Values estimated by a neural network (not simulated directly).

With ML-r2SCAN+rVV10, we obtain for R-3m KLaO2(0001) on Cmcm BaPdS2(010) (remark: this method failed a lab check) a work of separation of 0.52 J/m².
Calculations on amorphous Sb65Al35 oxide with ML-HSE06 (remark: a learned potential made the glass) yield an estimated gap with tail states of 3.74 eV.
Calculations on cubic Co1 Mn1 Ta2 [Fm-3m] with ML-r2SCAN yield an estimated band gap of 0.00 eV.
With ML-r2SCAN+rVV10, we obtain for a (1 0 0)-oriented surface of monoclinic AgBiSe2 (silver bismuth selenide) [C2/c] an ionization potential of 4.88 eV.